Every entry in this file is a machine-learned estimate of what the listed functional would return, not a calculated or measured result. Some random noise has been added.

According to estimated r²SCAN, the work of adhesion (energy per area to part the interface into relaxed surfaces, leaving the impurity where the energy is lower) for TiN(001) bonded to rhombohedral perovskite-structured LaAlO3(11-20) with S at a dose of 9.9e14 cm^-2 in between (remark: not checked against measurements) equals about 0.1 J m-2.
According to estimated r²SCAN, the interfacial work of separation for pseudobrookite-structured Ta3N5(011) covered first with 1.4e15 atoms/cm² of B and then with Co(0001) (remark: not checked against measurements) equals 2.0 J m-2.
In the estimated HSE06 description of the Zn-Br pair (Znᵢ–Br_O) in hexagonal lanthanum oxide (P3̄m1, No. 164), the association energy for neutral pair from neutral constituents (positive if bound) is -0.4 eV.
With estimated r²SCAN, the relaxed adhesion energy (work per area to split the interface, minimized over which surface keeps the impurity) for delafossite-structured PtCoO2(01-12) coated with Ag(111), with 12.7 atoms of B per square nanometre at the boundary (remark: not checked against measurements) is 0.98 J m-2.
The relaxed adhesion energy (work per area to split the interface, minimized over which surface keeps the impurity) obtained with estimated r2SCAN+rVV10 for FeB-structured TiSi(210) covered first with 6.2e14 F atoms per square centimetre and then with Sb(0001) (remark: this method has passed no lab check, and failed one on pairs that react) is 0.5 J m-2.
The vacancy-dopant cluster binding energy (amount by which the neutral cluster lies below all its isolated neutral parts) obtained with estimated HSE06 for the Zn4V complex in diamond cubic elemental silicon (#227) is 7.0 eV.
The binding energy (energy cost of separating the pair) for neutral pair from neutral constituents for P_Ge-Ni_Ge in diamond-cubic Ge (#227), according to estimated HSE06, is about 1.6 eV.
According to estimated HSE06, the pair binding energy (energy cost of separating the pair) for neutral defects for the (Co_{i}–Au_{i}) defect complex in Ge equals 0.9 eV.
The estimated HSE06 prediction for the binding energy of the complex (neutral defects, > 0 is attractive) of Ag_i-Li_i in diamond-cubic Ge (Fd-3m) is 1.0 eV.
Property: segregation energy; system: the a-Zr0.7La0.3O1.85/Si(100) interface with one Cl atom in an interstitial position (remark: an idealized interface; a learned potential made the glass); estimated r²SCAN value: about -4.25 eV.
As for N on Si's site next to interstitial Ag in diamond cubic Si (Fd-3m), the binding energy (positive if they attract) (between neutral defects) with estimated HSE06 comes out at 1.1 eV.
